{"compound": "Fe1 Ga5 Sr1 Zn7", "space_group": "P2/m, No. 10", "method": "ML-r2SCAN", "average elastic wave velocity vm [km/s]": 2.5}
{"compound": "O8 S2 Tl1 V1", "space_group": "R3m, No. 160", "method": "ML-r2SCAN+U", "average elastic wave velocity vm [km/s]": 2.7}
{"compound": "Hf1 Mg2 O4", "space_group": "C2/m, No. 12", "method": "ML-r2SCAN", "average elastic wave velocity vm [km/s]": 3.8}
{"compound": "La6FeAu2", "space_group": "P21/c", "method": "ML-r2SCAN", "average elastic wave velocity vm [km/s]": 1.4}
{"compound": "Ag1 Bi4 Br2 Mg5 Pd5", "space_group": "I-42d, No. 122", "method": "ML-r2SCAN", "average elastic wave velocity vm [km/s]": 1.8}
{"compound": "Ag3 Sb1 Se4", "space_group": "I-42m, No. 121", "method": "ML-r2SCAN", "average elastic wave velocity vm [km/s]": 1.5}
{"compound": "N10 Nb2 Sc7 Ti1", "space_group": "R-3m, No. 166", "method": "ML-r2SCAN", "average elastic wave velocity vm [km/s]": 6.5}
{"compound": "C3H3O3N2Br", "space_group": "P21/m, No. 11", "method": "ML-r2SCAN+rVV10", "average elastic wave velocity vm [km/s]": 2.0}